Crystal; Symmetry; Case; Method; Remark; Result
rhombohedral Na2ScPuO6; No. 148; -; ML-r²SCAN+U; -; hole effective mass mh* 3.5 m0
RuAl(110)/LaPO4(010) interface; -; -; ML-r²SCAN+rVV10; this method failed a lab check; W_sep 0.69 J m-2
orthorhombic C4H12GaF5N10; No. 43; -; ML-r²SCAN+rVV10; -; B0 29.9 GPa
TaRuPd14; P-3m1; -; ML-r2SCAN; -; unscreened plasma frequency 3.73 eV
monoclinic Mn4GaGe(110) slab; No. 10; -; ML-r2SCAN; -; WF 4.27 eV
orthorhombic CuLaNb2O3N3; No. 26; -; ML-HSE06; -; formation energy -1.74 eV per atom
tetragonal MnGaSi; No. 129; -; ML-r2SCAN; -; B0 128 GPa
monoclinic Na3Zn2Mg2Al3S10(102) slab; No. 4; -; ML-r2SCAN; -; ionization energy 5.73 eV
LaNiO3; Pm-3m; (321) surface; ML-BEEF-vdW, on RPBE's structures; -; H adsorption energy (BEEF-vdW) -1.39 eV
orthorhombic Sc6Co5Ir; No. 65; -; ML-r2SCAN; -; unscreened plasma frequency 3.55 eV
orthorhombic SiMn2O5(211) slab; No. 55; from the bulk band edges; ML-HSE06; -; ionization energy 7.74 eV
tetragonal Ti2Nb3Fe10Al5; No. 139; -; ML-r2SCAN; -; formation energy -0.28 eV per atom
tetragonal NiCu8; No. 139; V_Cu (q = 0), Cu-rich; ML-r2SCAN; -; formation energy 1.11 eV
tetragonal Sr2Ir3PtGa4; No. 115; -; ML-r2SCAN; -; unscreened plasma frequency 3.77 eV
Pt(100) deposited on BiCuS2(100); -; -; ML-r²SCAN+rVV10 with HSE06 band edges; this method failed a lab check; n-type barrier height 0.39 eV
Sc in Cu at 900 K; -; -; ML-r2SCAN; -; grain boundary segregation free energy -0.78 eV